Q: What does ML-DFT (r2SCAN) give for a solid solution of scandium in aluminum at a temperature of 650 K?
A: The free energy change per solute atom on segregation from the bulk to grain boundaries is -0.37 eV.

Q: What does ML-DFT (r2SCAN) give for I in Ru at 900 K?
A: The free energy change per solute atom on segregation from the bulk to grain boundaries is -1.40 eV.

Task: estimate the ML-DFT (r2SCAN) result for a solid solution of gold in ruthenium at a temperature of 600 K.
Answer: free energy change per solute atom on segregation from the bulk to grain boundaries -0.70 eV

Q: What does ML-DFT (r2SCAN) give for a solid solution of indium in tantalum at a temperature of 600 K?
A: The free energy change per solute atom on segregation from the bulk to grain boundaries is -0.36 eV.

Q: What does ML-DFT (r2SCAN) give for O in Mo at 650 K?
A: The free energy change per solute atom on segregation from the bulk to grain boundaries is -2.67 eV.

Q: What does ML-DFT (r2SCAN) give for a solid solution of bromine in titanium at a temperature of 600 K?
A: The free energy change per solute atom on segregation from the bulk to grain boundaries is -0.54 eV.

Task: estimate the ML-DFT (r2SCAN) result for a solid solution of sulfur in iridium at a temperature of 750 K.
Answer: free energy change per solute atom on segregation from the bulk to grain boundaries -1.83 eV

Q: What does ML-DFT (r2SCAN) give for a solid solution of bromine in silver at a temperature of 750 K?
A: The free energy change per solute atom on segregation from the bulk to grain boundaries is -0.50 eV.